formula; symmetry; method; mean electron mass [electron masses]
Tl4PuS4; C2/m; ML-r2SCAN+rVV10; 8